{"formula": "CoLa8Pd2Rh", "sg": "P2/m", "xc": "ML-r²SCAN", "unscreened plasma frequency [eV]": 2.34}